NpP2ClO8 [C2/m] by ML-HSE06 -> predicted energy gap 1.87 eV
InAs1−xPx (x = 0.9375)–In0.5Ga0.5As0.25P0.75 heterointerface, pseudomorphic on InP(001) by ML-HSE06 with spin–orbit coupling (remark: this method failed a lab check) -> VBO (first layer relative to the second layer) -0.22 eV